# A fitted model's guesses for materials that may not exist (not first-principles results)

We ran ML-DFT (r2SCAN) on a dilute Pd impurity in fcc silver and found that its solution energy E_sol (elemental solute reference) is -0.22 eV. We ran ML-DFT (r2SCAN) on Mg9BAs7Pt13 [F-43m] and found that its bulk modulus K is 130 GPa. We ran ML-r2SCAN+rVV10 with HSE06 band edges on a film of Cd(0001) on LaPO4(010) (monazite structure) and found that its Φ_Bn is 3.21 eV. We ran ML-r2SCAN+U on TiAlV3SbO12 [P6_322] and found that its estimated band gap is 0.68 eV. When Ca3SiGeO7 [P21] is calculated with ML-HSEsol (remark: without LO-TO splitting), the highest optical phonon frequency at Γ is 1030 cm⁻¹. When Pca21 HfO2(100) on Cmcm Ca3VN3(100), fit 2 is calculated with ML-r2SCAN+rVV10 with HSE06 band edges, the valence band offset E_v(HfO2) − E_v(Ca3VN3) is -4.30 eV. We ran ML-DFT (r2SCAN) on V5W5Si6 [Cm] and found that its bulk modulus K is 244 GPa. When a-Si0.54Ta0.46O1.23N0.66 is calculated with ML-DFT (r2SCAN) (remark: a learned potential made the glass), the formation energy per atom is -2.16 eV atom⁻¹. When NaMg2Zr2Nb4Co6 [Cm] is calculated with ML-r2SCAN+rVV10, the estimated band gap is 0.00 eV. When Se on Sb's site in Hf2Pd2AlSb [I-42d] (in the growth that favours it most) is calculated with ML-r2SCAN with HSE06 band edges (remark: further charges may be stable), the ΔH_f (E_F = E_VBM + E_g/2) is 1.67 eV. When amorphous Si51Mg34Al15 oxide is calculated with an ML model of a learned potential, the density is 2.54 g/cm^3. When TlF·2H2O [Pmc2_1] is calculated with ML-hybrid DFT (HSE06), the estimated band gap is 5.01 eV.